Machine-learning estimates for materials that may not exist

The titanium vacancy in TiO$_{2}$ (titanium(IV) oxide) (Pbcn) (at the chemical potential limit most favorable to the defect) was studied in ML-r2SCAN with HSE06 band edges (remark: further charges may be stable), where its formation energy with Fermi level in mid gap equals 3.96 eV.
Within ML-HSE, SrGe2S5 (Cmce) is found to have an electronic permittivity of 5.17.
Within ML-r²SCAN, Si$_{2}$ON$_{2}$ (disilicon dinitride oxide) (R$\bar{3}$m) is found to have an electronic permittivity by r2SCAN of 3.29.
a-Zn$_{0.34}$Si$_{0.3}$Ga$_{0.21}$Mg$_{0.15}$O$_{1.405}$ was studied in ML-r2SCAN+rVV10 (remark: a learned potential made the glass), where its density equals 3.98 g/cm³.